Calculated results with some random noise added

With approximate HSE, we obtain for the (H_i–O_C) defect complex in 4H-SiC an Ec − ε(+/-) of 0.22 eV.
Calculations on Sc on Hf's site next to Y on Hf's site in HfZrO4 in Pc (an ordered alloy) with approximate HSE (remark: the host may rearrange around Sc_Hf–Y_Hf(+1)) yield an Ec − ε(+/0) of 4.7 eV.